Machine-learning estimates for materials that may not exist (not calculations):

Within ML-r2SCAN, ScAgHfB [P4mm] is found to have an interband ε2 (1.5 eV) of 19.0. Within ML-r2SCAN, MgAgAuAl2 [I4mm, tetragonal] is found to have an interband ε2 (1.5 eV) of 23.9. Within ML-r2SCAN, Sc4PdInAl2 [R-3m, rhombohedral] is found to have an interband ε2 (1.5 eV) of 20.9. SnN2Te2 [C2/m, monoclinic] was studied in ML-r2SCAN+rVV10, where its interband ε2 (1.5 eV) equals 3.16. CaAl2In2 [I4/mmm, tetragonal] was studied in ML-r2SCAN, where its interband ε2 (1.5 eV) equals 25.0. Within ML-r2SCAN, Ca3V [Pmmn, orthorhombic] is found to have an interband ε2 (1.5 eV) of 17.5. Y4SnSbTeAs [P2/m, monoclinic] was studied in ML-r2SCAN, where its interband ε2 (1.5 eV) equals 11.7. Within ML-r2SCAN, SrY3Pt8 [P3m1, trigonal] is found to have an interband ε2 (1.5 eV) of 25.5. ZrGeCS [P6_3mc, hexagonal] was studied in ML-r2SCAN, where its interband ε2 (1.5 eV) equals 9.8. Mg4HfC4 [I4/m, tetragonal] was studied in ML-r2SCAN, where its interband ε2 (1.5 eV) equals 9.0. Within ML-r2SCAN, ScRe3N2 [R-3m, rhombohedral] is found to have an interband ε2 (1.5 eV) of 22.7. Zr2SeAl3 [P6_3/mmc, hexagonal] was studied in ML-r2SCAN, where its interband ε2 (1.5 eV) equals 25.3. Cu2SbAl [P6_3/mmc, hexagonal] was studied in ML-r2SCAN, where its interband ε2 (1.5 eV) equals 36.3. Zr2ZnAg [P4mm, tetragonal] was studied in ML-r2SCAN, where its interband ε2 (1.5 eV) equals 29.8. Within ML-r2SCAN, La4Pd5H2 [P2/m, monoclinic] is found to have an interband ε2 (1.5 eV) of 16.5. Within ML-r2SCAN, Sc4Ru5Al [P4/mmm, tetragonal] is found to have an interband ε2 (1.5 eV) of 5.92. Within ML-r2SCAN, SrNi6Si4 [P-6m2] is found to have an interband ε2 (1.5 eV) of 20.2. Y4InTe3 [C2/m] was studied in ML-r2SCAN+rVV10, where its interband ε2 (1.5 eV) equals 11.7. Within ML-r2SCAN, Ca5In9Ga6Ag10 [Immm] is found to have an interband ε2 (1.5 eV) of 30.0. Within ML-r2SCAN, Sr2AuRh6 [P-3m1, trigonal] is found to have an interband ε2 (1.5 eV) of 34.1. Ca3SiZn [C2/m, monoclinic] was studied in ML-r2SCAN, where its interband ε2 (1.5 eV) equals 16.6. Sr2IrSn8 [P4/mmm, tetragonal] was studied in ML-r2SCAN, where its interband ε2 (1.5 eV) equals 42.6. Within ML-r2SCAN, Ag6YGe2 [P-1, triclinic] is found to have an interband ε2 (1.5 eV) of 26.5. Within ML-r2SCAN, MgAlSc [Amm2, orthorhombic] is found to have an interband ε2 (1.5 eV) of 28.1.